Rough figures, taken from calculations and perturbed at random

{"formula": "wurtzite beryllia", "sg": "#186", "case": "Li–B complex (Li(Be)–B(Be))", "xc": "approximate HSE06", "transition level above valence band (0/-2) [eV]": 7.94}
{"formula": "α-quartz silicon dioxide", "sg": "#154", "case": "O–O complex (O(i)–O(i))", "xc": "approximate HSE06", "binding energy (positive if they attract) (O_i(-1) + O_i(-1) → O_i–O_i(-2)) [eV]": 0.68}
{"formula": "hafnium orthosilicate (HfSiO4)", "sg": "#141", "case": "antisite Si on the Hf sublattice", "xc": "approximate HSE06", "transition level above valence band (0/-1) [eV]": 5.04}
{"formula": "ordered Hf0.5Zr0.5O2", "sg": "#7", "case": "Ti–La complex (Ti(Hf)–La(Hf)), an ordered alloy", "xc": "approximate HSE06", "binding energy (positive if they attract) (between neutral defects) [eV]": 0.28}
{"formula": "cubic diamond (carbon)", "case": "S–N complex (S(C)–N(C))", "xc": "approximate HSE06", "binding energy (positive if they attract) (N_C(0) + S_C(+1) → N_C–S_C(+1)) [eV]": 3.15}
{"formula": "zinc-blende InP", "sg": "F-43m", "case": "N on P's site next to O on P's site", "xc": "approximate HSE06", "binding energy (positive if they attract) (N_P(0) + O_P(0) + e⁻ → N_P–O_P(-1)) [eV]": 0.26}
{"formula": "baddeleyite (zirconium oxide)", "case": "O–O complex (O(i)–O(i))", "xc": "approximate HSE06", "binding energy (positive if they attract) (O_i(-2) + O_i(0) → O_i–O_i(-2)) [eV]": 0.74}
{"formula": "ZB gallium(III) arsenide", "case": "gallium–arsenic divacancy (V(Ga)–V(As))", "xc": "approximate HSE06", "remark": "v_As can rearrange into a lower defect; v_Ga can rearrange into a lower defect", "binding energy (positive if they attract) (between neutral defects) [eV]": 2.65}